Machine-learning estimates (not calculations).

K2SnSrTe4(100) surface (space group I-42m, no. 121); ML-DFT-r2SCAN; E_vac − E_VBM: 5.69 eV